1. a-Bi₀.₇₈Zn₀.₂₂O₁.₃₉: ML-r2SCAN meta-GGA (remark: a learned potential made the glass) static dielectric constant 23.5
2. amorphous hafnium strontium magnesium oxynitride (Sr/(Hf+Sr+Mg) = 0.26, Mg/(Hf+Sr+Mg) = 0.16, N/(N+O) = 0.17): ML-r2SCAN meta-GGA (remark: a learned potential made the glass) static dielectric constant 16.5
3. a-Zn₀.₆₈In₀.₂W₀.₁₂O₁.₃₄: ML-r2SCAN meta-GGA (remark: a learned potential made the glass) static dielectric constant 15.3
4. a-Zr₀.₄₇Ti₀.₂₉La₀.₁₆Sr₀.₀₈O₁.₈₄: ML-r2SCAN meta-GGA (remark: a learned potential made the glass) static dielectric constant 23.4
5. amorphous Co48Zr34La18 oxide: ML-r2SCAN meta-GGA (remark: a learned potential made the glass) static dielectric constant 20.1
6. a-Se₀.₅₂Si₀.₃₁As₀.₁₇: ML-r2SCAN meta-GGA (remark: a learned potential made the glass) static dielectric constant 7.11
7. a-In₀.₅Sc₀.₃₇La₀.₁₃O₁.₅: ML-r2SCAN meta-GGA (remark: a learned potential made the glass) static dielectric constant 18.9
8. amorphous S32Zr32Zn31Ga5 oxide: ML-r2SCAN meta-GGA (remark: a learned potential made the glass) static dielectric constant 11.8
9. a-S₀.₅₇Ge₀.₃₃Te₀.₁: ML-r2SCAN meta-GGA (remark: a learned potential made the glass) static dielectric constant 7.8
10. amorphous boron magnesium oxynitride (Mg/(B+Mg) = 0.48, N/(N+O) = 0.2): ML-r2SCAN meta-GGA (remark: a learned potential made the glass) static dielectric constant 7.38
11. a-Sn₀.₆₉Ga₀.₁₇Si₀.₁₄O₁.₉₂: ML-r2SCAN meta-GGA (remark: a learned potential made the glass) static dielectric constant 12.7
12. a-Zn₀.₅₆Ge₀.₃₁La₀.₁₃O₁.₃₈: ML-r2SCAN meta-GGA (remark: a learned potential made the glass) static dielectric constant 13.2